# Properties predicted by machine learning for possibly hypothetical materials (not simulated directly)

Calculations on the (111) surface of Sc8Ge5 [C2/m] with ML-r²SCAN yield a vacuum work function of 3.27 eV.

Calculations on the triclinic GeSiTe$_{3}$ (021) surface [P$\bar{1}$, triclinic] (from the bulk band edges) with ML-r2SCAN+rVV10 yield an ionization potential of 5.28 eV.

With ML-r²SCAN, we obtain for rhombohedral intermetallic La$_{5}$Al$_{9}$ [R$\bar{3}$m, rhombohedral] a plasma energy ħω_p of 2.63 eV.

With ML-r2SCANh, we obtain for the neutral Ti vacancy in tetragonal copper indium titanium sulfide Cu$_{2}$In$_{2}$TiS$_{4}$ [P4$_{2}$/mcm, tetragonal] (in the titanium-rich limit) a defect formation energy of 5.05 eV.

With ML-r²SCAN, we obtain for the (110) surface of Y3Ge2Sb [Pmmn] a specific surface energy of 0.87 J/m2.

With ML-r²SCAN, we obtain for Ir8ZnAg7 [Pm-3m] a formation energy from the elements of 0.24 eV/atom.

Calculations on monoclinic BiLa$_{4}$SeS$_{2}$ [P2/m, monoclinic] with ML-HSE06 yield a predicted bandgap energy of 0.00 eV.

With ML-r2SCAN+rVV10 with HSE06 band edges, we obtain for monolayer BiOBr on IrO2(110) (remark: this method failed a lab check) an electron Schottky barrier of 0.07 eV.

Calculations on tetragonal Sr$_{2}$OTe [P4/nmm, tetragonal] with ML-r²SCAN yield a total (electronic + ionic) dielectric constant of 12.6.

Calculations on melt-quenched amorphous Zr$_{0.38}$Al$_{0.37}$Y$_{0.25}$O$_{0.863}$N$_{0.552}$ with ML-r2SCAN+rVV10 (remark: a learned potential made the glass) yield a dens. of 4.67 g/cm^3.

With ML-r²SCAN, we obtain for Zr3Rh4Si4 [Immm] a formation energy from the elements of -1.07 eV/atom.

With ML-HSE06, we obtain for trigonal potassium hexafluorosilicate [P$\bar{3}$m1, trigonal] an electronic dielectric constant of 1.95.

Calculations on triclinic Au$_{6}$V$_{5}$Ti$_{3}$La$_{3}$O$_{26}$ [P$\bar{1}$, triclinic] with ML-r²SCAN yield a high-frequency dielectric constant ε$_{∞}$ (r2SCAN) of 5.98.

Calculations on a film of BAs (110) (F$\bar{4}$3m) on TaON (111) (P2$_{1}$/c), coincidence cell 3 with ML-r2SCAN+rVV10 with HSE06 band edges yield a valence band offset (BAs relative to TaON) of 2.41 eV.

Calculations on a dilute Te solute in Ga [I-43m] with ML-r²SCAN yield a dissolution energy from the elemental solute of 0.78 eV.

With ML-r2SCAN+U, we obtain for cubic Zn$_{5}$Rb$_{5}$I$_{6}$Br$_{9}$ [Pm$\bar{3}$m, cubic] (remark: without LO-TO splitting) a highest-frequency Γ mode without LO–TO splitting of 244 cm^-1.